{"compound": "glassy Si0.63Mg0.37O1.63", "method": "an ML model of a learned potential", "density [g/cm^3]": 2.46}